Values estimated by a neural network (not first-principles results).

C24H32AgN4O6(011) surface [P-1] | ML-r2SCAN+rVV10 | surface energy per unit area: 0.1 J/m²
YLuO3/SrZrxGe1−xO3 (x = 0.5) heterostructure on KNbO3(001) | an ML model of a dielectric-dependent hybrid with spin–orbit coupling (remark: this method failed a lab check) | valence band discontinuity ΔEv (positive if higher in YLuO3): 0.8 eV
Co5Mo2Rh2N [C2/c] | ML-DFT-PBEsol | room-temperature resistivity: 74 μΩ-cm
LiGd4CuO8 [Cmmm] | ML-DFT-r2SCAN | CBM effective mass: 1.5 m_0
cubic Na2O (111)/tetragonal CuGaS2 (110) interface | ML-r2SCAN+rVV10 with HSE06 band edges | valence band discontinuity ΔEv (positive if higher in Na2O): 0.4 eV
Sc9Al13Cu2Ag6(100) surface [Pmn2_1] | ML-DFT-r2SCAN | surface energy per unit area: 1.5 J/m²
Mg4ScSi13N21 [I4/m] | ML-DFT-r2SCAN | electronic contribution to the dielectric constant from r2SCAN: 4.2
hexagonal Sr (0001)/cubic Cu3NbSe4 (110) | ML-r2SCAN+rVV10 with HSE06 band edges (remark: this method failed a lab check) | ΦBn: 0.5 eV
orthorhombic Cu2MgSiSe4 (110)/tetragonal ZnSnSb2 (100) interface | ML-r2SCAN+rVV10 (remark: this method failed a lab check) | work per unit area to separate the interface into two free surfaces: 0.3 J/m²
SiB4O8 [Cc] | ML-DFT-r2SCAN | predicted band-gap energy: 7.7 eV
InAl2N3 [Cmc21] | ML-r2SCANh (remark: without LO-TO splitting) | highest phonon wavenumber at q = 0 (without LO–TO splitting): 750 cm-1
Zr2P(110) surface [Cmmm] | ML-DFT-r2SCAN | electron work function: 3.5 eV
monoclinic ZrO2 (111)/cubic NiSi2 (110) interface | ML-r2SCAN+rVV10 (remark: this method failed a lab check) | work per unit area to separate the interface into two free surfaces: 1.2 J/m²
MgCuTeF [P4/nmm], Co substituting for Cu | ML-DFT-HSE06 (remark: further charges may be stable) | charge-state transition level (+/0) referenced to the VBM: 0.5 eV
TcPdGa2 [P4/mmm] | ML-DFT-r2SCAN | predicted band-gap energy: 0.0 eV
YGa/Ge (110) | ML-DFT-r2SCAN | interfacial energy per unit area (γ_int): -0.5 J/m²
IrCu/a-ZrO2 interface | ML-DFT-r2SCAN (remark: a learned potential made the glass; this method failed a lab check) | EWF: 4.4 eV
Ir (111)/Hf-terminated SrHfO3 (101) interface | ML-r2SCAN+rVV10 with HSE06 band edges | ΦBn: 3.2 eV
carbon [P6_3/mmc], dilute Sb dopant | ML-r2SCAN+rVV10 | solution energy relative to the elemental solute: 7.3 eV
CuAgAu4 [C2/m] | ML-DFT-r2SCAN | mean linear CTE at 300 K: 18 ×10⁻⁶ K⁻¹
VB2/Ge (001) | ML-DFT-r2SCAN | interfacial energy per unit area (γ_int): 1.9 J/m²
Au (001)/Ti-terminated Ti2GaC (0001) interface | ML-r2SCAN+rVV10 (remark: this method failed a lab check) | reversible work per unit area to separate the interface into two free surfaces: 4.5 J/m²
ZrFe3AgGe [Cmcm] | ML-DFT-r2SCAN | plasma energy: 3.0 eV
MnNi2Cu [P4/mmm] | ML-DFT-r2SCAN | predicted band-gap energy: 0.0 eV
Ti6NbGa [Amm2] | ML-DFT-r2SCAN | predicted band-gap energy: 0.0 eV
Zr (10-10)/1L-HfSe2 contact | ML-r2SCAN+rVV10 with HSE06 band edges (remark: this method failed a lab check) | ΦBn: 0.3 eV
amorphous Ge25Te44Se31 (at.%) | ML-DFT-HSE06 (remark: a learned potential made the glass) | predicted energy gap excluding band tails: 1.6 eV
Hf3ScN [Cmcm] | ML-DFT-r2SCAN | room-temperature resistivity: 62 μΩ-cm
Rb3Ir2H9 [P6_3/mmc] | ML-DFT-r2SCAN | effective mass of holes: 26 m_0
titanium [P6_3/mmc], dilute Ge dopant | ML-DFT-r2SCAN | solution energy relative to the elemental solute: -1.4 eV
Ca10Sb3As3H2 [P1] | ML-DFT-HSE06 | electronic dielectric constant: 7.9
LaAl2 [I-4m2] | ML-DFT-r2SCAN | mean linear CTE at 300 K: 11 ×10⁻⁶ K⁻¹